# Output of a DFT surrogate for possibly hypothetical materials (not calculations)

* Mg2SiSe4 [Pnma], Eu on Mg's site, in the growth that favours it most: ML-r2SCAN with HSE06 band edges (remark: further charges may be stable) E$_{form}$ (E$_{F}$ at midgap) 0.72 eV
* a-La$_{2}$Si$_{2}$O$_{7}$/GaSb: ML-r2SCAN with hybrid band edges (remark: a learned potential made the glass; this method failed a lab check) conduction band offset (La$_{2}$Si$_{2}$O$_{7}$ relative to GaSb) 3.02 eV
* As$_{2}$CrO$_{8}$Sr [#12]: ML-HSE06 high-frequency dielectric constant 3.72
* Al$_{2}$GaP$_{4}$RbSn [#160]: ML-r2SCAN+rVV10 bulk elastic modulus 60 GPa
* non-crystalline Ge$_{0.45}$Se$_{0.43}$S$_{0.12}$: ML-r2SCAN with HSE06's shift (remark: a learned potential made the glass; this method failed a lab check) estimated E$_{g}$ (Tauc) 1.09 eV
* (011) GaLa$_{2}$Pd surface [#38]: ML-r2SCAN workfunction 2.71 eV
* La$_{6}$O$_{6}$Se$_{3}$Te$_{2}$Zn$_{2}$ [#119], N$_{Se}$: an ML model of the study of a defect (r2SCAN, against HSE06's band edges) (remark: further charges may be stable) mid-gap defect formation energy in the most favourable chemical-potential limit 2.32 eV
* (10$\bar{2}$) Cd$_{11}$Ge$_{7}$SSe$_{31}$Sn$_{14}$ surface [#14]: ML-r2SCAN E$_{vac}$ − E$_{VBM}$ 4.99 eV
* Ga$_{0.9375}$Al$_{0.0625}$Sb/In$_{0.1875}$Al$_{0.5}$Ga$_{0.3125}$As heterostructure grown on InP(110): ML-HSE06 with spin–orbit coupling (remark: this method failed a lab check) conduction-band offset (In$_{0.1875}$Al$_{0.5}$Ga$_{0.3125}$As minus Al$_{0.0625}$Ga$_{0.9375}$Sb) -0.24 eV
* (001) Ga$_{4}$O$_{8}$Sn surface [#12]: ML-r2SCAN surface energy σ 1.18 J m⁻²
* AgBa$_{2}$Sn [#11]: ML-r2SCAN shear modulus 12.0 GPa
* (10$\bar{1}$2) CeSbZr surface [#156]: ML-r2SCAN surface energy σ 1.03 J m⁻²